Estimates for ideal, clean interfaces

At the estimated r²SCAN+rVV10 level, Fm-3m NaCl(100) on P42/ncm AuI(001) shows a work of separation of 0.17 J/m².
According to estimated r²SCAN+rVV10, MgPd (110)/KAuO2 (010) (remark: this method failed a lab check: work of separation) has a work of separation of 0.23 J/m².